Output of a DFT surrogate for known or invented materials (not calculations).

[ML-HSE06 + spin-orbit coupling] InGaAs (In content 56.25%)/Hg₀.₆₂₅Cd₀.₃₇₅S₀.₈₇₅Te₀.₁₂₅ heterostructure (substrate: InP(001)) (remark: this method failed a lab check): conduction-band offset (Hg₀.₆₂₅Cd₀.₃₇₅S₀.₈₇₅Te₀.₁₂₅ minus In₀.₅₆₂₅Ga₀.₄₃₇₅As) = -0.4 eV
[ML-DFT (r2SCAN)] ZrBeAl4Se9 (C2): bulk modulus B_0 = 36 GPa
[ML-r2SCAN on a learned potential's paths] Ni2ZrO4 (Fd-3m), O migration by the vacancy mechanism, charge: -2, path: the easiest: barrier height for migration = 0.8 eV
[ML-DFT (r2SCAN)] β-calcium metal, dilute solid solution of silicon: solution energy relative to the elemental solute = -0.4 eV
[ML-r2SCAN+rVV10 with HSE06 band edges] Ag₂GeTe₂S (Cmc2₁), substitutional Cd impurity at the Ag site (CdAg) (remark: further charges may be stable): (0/-1) defect level above the top of the valence band = 0.6 eV
[ML-r2SCAN+rVV10] Immm CsO(010) on Fm-3m CsH(111) (remark: this method failed a lab check): ideal work of separation (W_sep) = 0.3 J/m²
[ML-HSE06 + spin-orbit coupling] In₀.₅₆₂₅Al₀.₁₈₇₅Ga₀.₂₅As/InAs heterostructure (substrate: AlAs₀.₈₇₅Sb₀.₁₂₅(001)) (remark: this method failed a lab check): valence-band offset (In₀.₅₆₂₅Al₀.₁₈₇₅Ga₀.₂₅As minus InAs) = -0.2 eV
[ML-DFT (r2SCAN)] BaSrCa₁₅In₄Pd₁₈ (I4mm), (001) surface: work function φ = 2.4 eV